Estimates from a network trained on simulations (not calculations):

We ran ML-r2SCAN+rVV10 on Na8Ca9TeBr24Cl6 in I-4 (remark: without LO-TO splitting) and found that its highest Γ-point phonon frequency is 242 cm-1.
We ran ML-DFT (r2SCAN) on ZnSiTeO6 in P4_2nm (remark: without LO-TO splitting) and found that its highest Γ-point phonon frequency is 858 cm-1.
When C3H5PO2SeCa in P2_12_12_1 is calculated with ML-r2SCAN+rVV10 (remark: without LO-TO splitting), the highest Γ-point phonon frequency is 3419 cm-1.
We ran ML-DFT (r2SCAN) on La6Mn4ReAs12N in Amm2 (remark: without LO-TO splitting) and found that its highest Γ-point phonon frequency is 426 cm-1.
We ran ML-DFT (r2SCAN) on Na3BiSb2S6 in P-1 (remark: without LO-TO splitting) and found that its highest Γ-point phonon frequency is 315 cm-1.
When K3Mg2Cl7 in I4/mmm is calculated with ML-r2SCAN+rVV10 (remark: without LO-TO splitting), the highest Γ-point phonon frequency is 337 cm-1.
When CdCu2GeSeS3 in P21/c is calculated with ML-r2SCANh (remark: without LO-TO splitting), the highest Γ-point phonon frequency is 377 cm-1.
We ran ML-DFT (r2SCAN) on Na7TaSe3O3 in R3 (remark: without LO-TO splitting) and found that its highest Γ-point phonon frequency is 733 cm-1.
We ran ML-DFT (r2SCAN) on Te2W2S3O7 in P1 (remark: without LO-TO splitting) and found that its highest Γ-point phonon frequency is 926 cm-1.
We ran ML-r2SCAN+U on FeAlF6 in R-3 (remark: without LO-TO splitting) and found that its highest Γ-point phonon frequency is 666 cm-1.
We ran ML-DFT (r2SCAN) on Cd2TiO4 in Pbam (remark: without LO-TO splitting) and found that its highest Γ-point phonon frequency is 657 cm-1.
When GeSn2As4 in I4/m is calculated with ML-DFT (r2SCAN) (remark: without LO-TO splitting), the highest Γ-point phonon frequency is 263 cm-1.